Values estimated by a neural network:

When Zn₇Pt(O₂)₈ (space group R-3) is calculated with ML-r2SCAN+U, the bulk modulus is 170 GPa. When Fr₂Rb₂TiGeSe₆ (space group Cm) is calculated with ML-r2SCAN+rVV10, the bulk modulus is 16.7 GPa. We ran ML-r2SCAN on Sc₄FeNi₂C₅ (space group C2/m) and found that its bulk modulus is 158 GPa. When Co₃SnZn₂ (space group P6/mmm) is calculated with ML-r2SCAN, the bulk modulus is 125 GPa. We ran ML-r2SCAN+rVV10 on Na₃HgBi (space group P2₁/m) and found that its bulk modulus is 20.8 GPa. We ran ML-r2SCAN on Nb₂V₉Sn₃Mo₁₀ (space group Cmmm) and found that its bulk modulus is 206 GPa. When ZnMg₃Se₄ (space group I-42m) is calculated with ML-r2SCAN, the bulk modulus is 53 GPa. When Ag₂BeSiTe₄ (space group I-4) is calculated with ML-r2SCAN+rVV10, the bulk modulus is 52 GPa. When Cu₂₇Ag₄Pd₈Au₉ (space group P4/mmm) is calculated with ML-r2SCAN, the bulk modulus is 158 GPa. We ran ML-r2SCAN on Rh2ZnGa (space group P4/mmm) and found that its bulk modulus is 206 GPa. We ran ML-r2SCAN on NaY₃Si₆ (space group Pnma) and found that its bulk modulus is 74 GPa. We ran ML-r2SCAN+rVV10 on Ba₉AsP₂Pd₃ (space group P2₁/c) and found that its bulk modulus is 26.6 GPa.